ML-r2SCAN gives orthorhombic GdNbNi2Bi2 (Pmn2_1, No. 31) an electron effective mass of 0.81 mₑ.

ML-r2SCAN gives Na2RhF7 (C2/c) an electron effective mass of 33 mₑ.

ML-r2SCAN gives monoclinic PtNb2O6 (C2/c, No. 15) an electron effective mass of 1.35 mₑ.

ML-r2SCAN predicts that hexagonal RbMgF3 (P6_3/mmc, No. 194) has an electron effective mass of 0.49 mₑ.